Output of a DFT surrogate for known or invented materials (not first-principles results)

Task: estimate the ML-DFT-r2SCAN result for orthorhombic K<sub>16</sub>SrZrW<sub>6</sub>S<sub>17</sub> (Cmce).
Answer: low-frequency dielectric constant 8.3

Task: estimate the ML-r2SCAN+rVV10 result for orthorhombic BaCuTaTe<sub>4</sub> (I222).
Answer: low-frequency dielectric constant 12.7

Task: estimate the ML-DFT-r2SCAN result for ZrNbWN5 (C2/m).
Answer: low-frequency dielectric constant 35.2

Task: estimate the ML-DFT-r2SCAN result for monoclinic Li<sub>14</sub>Zn<sub>7</sub>Ga<sub>4</sub>Ge<sub>8</sub>S<sub>35</sub> (Pc).
Answer: low-frequency dielectric constant 8.0

Q: What does ML-r2SCAN and r2SCAN+rVV10 give for orthorhombic Na<sub>2</sub>SiP<sub>2</sub> (Ibam)?
A: The low-frequency dielectric constant is 11.9.

Task: estimate the ML-DFT-r2SCAN result for rhombohedral La<sub>9</sub>B<sub>5</sub>S<sub>21</sub> (R3).
Answer: low-frequency dielectric constant 16.4

Task: estimate the ML-r2SCAN and r2SCAN+rVV10 result for orthorhombic RaAu<sub>2</sub>SiS<sub>4</sub> (I222).
Answer: low-frequency dielectric constant 10.2

Q: What does ML-r2SCAN+rVV10 give for triclinic Ca<sub>3</sub>Ag<sub>6</sub>Ge<sub>6</sub>Se<sub>8</sub>S<sub>4</sub> (P1)?
A: The low-frequency dielectric constant is 24.7.

Task: estimate the ML-DFT-r2SCAN result for orthorhombic Ag<sub>5</sub>TaO<sub>4</sub>F<sub>2</sub> (Cmc2<sub>1</sub>).
Answer: low-frequency dielectric constant 12.2

Task: estimate the ML-r2SCAN+U and HSE06 result for monoclinic MgMn<sub>2</sub>V<sub>4</sub>O<sub>12</sub> (C2).
Answer: low-frequency dielectric constant 10.8

Q: What does ML-r2SCAN and r2SCAN+rVV10 give for orthorhombic ordered AlSb<sub>0.75</sub>As<sub>0.25</sub> (P2<sub>1</sub>2<sub>1</sub>2<sub>1</sub>)?
A: The low-frequency dielectric constant is 11.6.

Task: estimate the ML-DFT-r2SCAN result for triclinic BaSr<sub>2</sub>Mg<sub>3</sub>Mo<sub>3</sub>Ru<sub>6</sub>O<sub>24</sub> (P-1).
Answer: low-frequency dielectric constant 26.2

Task: estimate the ML-r2SCAN and r2SCAN+rVV10 result for monoclinic ordered In<sub>0.5</sub>Ga<sub>0.5</sub>S (C2).
Answer: low-frequency dielectric constant 18.8

Task: estimate the ML-r2SCAN and HSE06 result for Hf3CuSe2O13 (P-1).
Answer: low-frequency dielectric constant 11.5

Task: estimate the ML-r2SCAN and HSE06 result for monoclinic YMoO<sub>4</sub>Br (C2/m).
Answer: low-frequency dielectric constant 9.4

Q: What does ML-r2SCAN and r2SCAN+rVV10 give for ZnH4C6SeCl3 (P2/m)?
A: The low-frequency dielectric constant is 4.39.

Task: estimate the ML-r2SCAN and r2SCAN+rVV10 result for triclinic Ba<sub>4</sub>NpTeSe<sub>5</sub> (P1).
Answer: low-frequency dielectric constant 13.0

Q: What does ML-r2SCAN+rVV10 and HSE06 give for monoclinic Ca<sub>2</sub>Tb<sub>2</sub>Al<sub>2</sub>CoSe<sub>9</sub> (C2/c)?
A: The low-frequency dielectric constant is 15.1.

Task: estimate the ML-DFT-r2SCAN result for LaWN3 (P-1).
Answer: low-frequency dielectric constant 24.8

Q: What does ML-r2SCAN, with HSE06's ε∞ give for Gd6TeO12 (R-3)?
A: The low-frequency dielectric constant is 15.7.

Q: What does ML-r2SCAN+U and HSE06 give for monoclinic Ni<sub>6</sub>OF<sub>11</sub> (Cm)?
A: The low-frequency dielectric constant is 5.68.

Q: What does ML-r2SCANh give for monoclinic Cu<sub>2</sub>SnO<sub>5</sub> (P2/c)?
A: The low-frequency dielectric constant is 12.7.

Q: What does ML-r2SCAN+U and HSE06 give for rhombohedral Zn<sub>4</sub>GaCo<sub>3</sub>O<sub>10</sub> (R3)?
A: The low-frequency dielectric constant is 10.5.

Q: What does ML-DFT-HSE06 give for rhombohedral YGa<sub>2</sub>S<sub>4</sub> (R-3m)?
A: The low-frequency dielectric constant is 10.6.